# Learned estimates of DFT results (not simulated directly)

ML-r2SCAN+rVV10 gives SnNbCTe2 (P3m1) an estimated band gap of 0.0 eV.
ML-r²SCAN predicts that monoclinic Cs₂RbBi₂Ta₃O₁₂ (C2/m) has an electronic permittivity by r2SCAN of 3.8.